{"compound": "CaZn2AlFe", "space_group": "I-4m2", "method": "ML-r2SCAN", "unscreened Drude ħω_p [eV]": 3.7}
{"compound": "In4As2P2Au3", "space_group": "P-421c", "method": "ML-r2SCAN", "unscreened Drude ħω_p [eV]": 3.2}
{"compound": "Sr2NiSi", "space_group": "P21/m", "method": "ML-r2SCAN", "unscreened Drude ħω_p [eV]": 2.4}
{"compound": "Ce3Ga4Mn2", "space_group": "C2/m", "method": "ML-r2SCAN", "unscreened Drude ħω_p [eV]": 1.7}
{"compound": "Ti8CN2", "space_group": "C2/m", "method": "ML-r2SCAN", "unscreened Drude ħω_p [eV]": 2.3}
{"compound": "Zn7Al4", "space_group": "P-6m2", "method": "ML-r2SCAN", "unscreened Drude ħω_p [eV]": 8.6}
{"compound": "Nb5In6Co", "space_group": "Im-3", "method": "ML-r2SCAN", "unscreened Drude ħω_p [eV]": 2.5}
{"compound": "LiPt4O6", "space_group": "C2/m", "method": "ML-r2SCAN", "unscreened Drude ħω_p [eV]": 3.0}
{"compound": "La2RuAu", "space_group": "P21/m", "method": "ML-r2SCAN", "unscreened Drude ħω_p [eV]": 3.7}
{"compound": "Y2PtAg2", "space_group": "C2/c", "method": "ML-r2SCAN", "unscreened Drude ħω_p [eV]": 3.1}
{"compound": "YMn4Cu2Ni2P4", "space_group": "I-4m2", "method": "ML-r2SCAN", "unscreened Drude ħω_p [eV]": 1.8}
{"compound": "BaNi2Rh3", "space_group": "P6/mmm", "method": "ML-r2SCAN", "unscreened Drude ħω_p [eV]": 4.5}
{"compound": "Sc2Zn5", "space_group": "C2/c", "method": "ML-r2SCAN", "unscreened Drude ħω_p [eV]": 3.5}
{"compound": "La9TiPd6W4Au12", "space_group": "P3", "method": "ML-r2SCAN", "unscreened Drude ħω_p [eV]": 2.1}
{"compound": "ScTa3O2Se2", "space_group": "P3m1", "method": "ML-r2SCAN", "unscreened Drude ħω_p [eV]": 2.6}
{"compound": "Y4In3Co8Si8Pd", "space_group": "Imma", "method": "ML-r2SCAN", "unscreened Drude ħω_p [eV]": 2.6}
{"compound": "Y6Tc3Ir3Rh7", "space_group": "R32", "method": "ML-r2SCAN", "unscreened Drude ħω_p [eV]": 2.7}
{"compound": "SrCuPtAl2", "space_group": "Imm2", "method": "ML-r2SCAN", "unscreened Drude ħω_p [eV]": 5.3}
{"compound": "BaRhPF", "space_group": "P4/nmm", "method": "ML-r2SCAN", "unscreened Drude ħω_p [eV]": 3.3}
{"compound": "Hf2GeSiTe2", "space_group": "P-4m2", "method": "ML-r2SCAN", "unscreened Drude ħω_p [eV]": 3.5}
{"compound": "YScSn", "space_group": "Imma", "method": "ML-r2SCAN", "unscreened Drude ħω_p [eV]": 2.5}
{"compound": "SbCu7", "space_group": "P63mc", "method": "ML-r2SCAN", "unscreened Drude ħω_p [eV]": 5.3}
{"compound": "V2Pd8Ge", "space_group": "C2/m", "method": "ML-r2SCAN", "unscreened Drude ħω_p [eV]": 2.5}
{"compound": "Ca2PdPt4Sb3", "space_group": "P-4m2", "method": "ML-r2SCAN", "unscreened Drude ħω_p [eV]": 4.2}